Properties predicted by machine learning for real and hypothetical materials.

## cubic Bi2Rh (Pa-3, #205), (100) slab
ML-DFT-r2SCAN results
adsorption energy of OOH by r2SCAN: 3.6 eV

## ScGa contact on Si (110), with segregated Te
ML-DFT-r2SCAN results
interface energy: 0.2 J/m²

## fcc Cu (100) with a SiO2 (101) (P4_12_12) overlayer, coincidence cell 3
ML-r2SCAN+rVV10 results
remark: this method failed a lab check
work of separation: 2.0 J/m²

## Ti–Ga–La–O glass (16.2 at.% Ti, 10.7 at.% Ga, 9.9 at.% La and 63.2 at.% O)
an ML model of a learned potential results
density: 5.0 g/cm³

## orthorhombic CdFr2S2 (Ibam, #72), native Cd interstitial (Cd(i)), in the growth limit that most favours this defect
ML-r2SCAN+rVV10 with HSE06 band edges results
remark: further charges may be stable
formation energy with Fermi level in mid gap: 1.3 eV

## KSn2O3 (R-3m)
ML-optB86b-vdW results
predicted band gap: 0.6 eV

## tetragonal AgCu3La2Ge4 (P-4m2, #115), pair of La_Ge and Ge_La antisite defects, charge: 0
ML-DFT-r2SCAN results
energy to exchange two nearby atoms: 3.4 eV

## fcc elemental gallium, dilute limit of Ba doping
ML-DFT-r2SCAN results
heat of solution from its element: 1.4 eV

## Cu (111)/1L SnS2 junction
ML-r2SCAN+rVV10 results
unrelaxed work of separation: 2.0 J/m²

## tetragonal CuGaS2 (110) with an orthorhombic ScGe2 (010) overlayer
ML-r2SCAN+rVV10 results
remark: this method failed a lab check
work of separation: 1.5 J/m²

## In0.75Al0.25As0.1875P0.8125/GaSb interface, coherently strained to (001)-oriented In0.375Al0.625As
ML-HSE06 + SOC results
remark: this method failed a lab check
electron barrier from the first layer into the second: 0.3 eV

## In0.125Al0.875P0.25Sb0.75/In0.625Ga0.375P on GaAs(001)
ML-HSE06 + SOC results
remark: this method failed a lab check
electron barrier from the first layer into the second: 0.1 eV